formula & space group & functional & result \\
\hline
K2YbMg2F8 & R-3m & ML-HSE06 & predicted least direct gap with spin-orbit coupling 1.94 eV \\
Zn4CoO5 & Cm & ML-r²SCAN+U & predicted least direct gap 1.10 eV \\
C17H16P2O4 & P-1 & ML-r²SCAN+rVV10 & distance to the next valence band 0.024 eV \\
Mn3AlVO7 & Fdd2 & ML-r²SCAN+U & Young's modulus 130 GPa \\